Task: estimate the ML-r2SCAN meta-GGA result for V6AgNi [Pm-3, cubic].
Answer: rms electron group velocity at E_F 1.61 ×10⁵ m/s

Task: estimate the ML-r2SCAN meta-GGA result for Gd2Ir2O7 [Fd-3m, cubic].
Answer: density of states at the Fermi energy 0.335 per eV per atom

Q: What does ML-r2SCAN meta-GGA give for LaGa8Ir4 [I4/mmm, tetragonal]?
A: The reflectance at 633 nm is 47.6 %.

Task: estimate the ML-r2SCAN meta-GGA result for ordered NiTe1.5S1.5 [Im-3, cubic].
Answer: density of states at the Fermi energy 0.401 per eV per atom